ML estimates for materials that may not exist (not simulated directly)

We ran ML-r2SCAN+U on InCr(BO3)2 [R-3] and found that its formation energy is -2.46 eV per atom.